Estimated by a model fitted to DFT

Compound, Case, Method, Binding energy (positive if they attract) (Fermi level at the host's own trapped hole's level) [eV]
m-HfO2, defect pair of Be substituting for Hf and W substituting for Hf, ML-hybrid DFT (HSE06), -0.2